{"compound": "Ga7Ni3", "space_group": "Im-3m", "method": "ML-r²SCAN", "B0 [GPa]": 116}
{"compound": "InLiO2", "space_group": "R-3m", "system": "lithium hopping between interstitial positions, ion charge: 1, path: the easiest", "method": "ML-r2SCAN on a learned potential's paths", "Em [eV]": 0.35}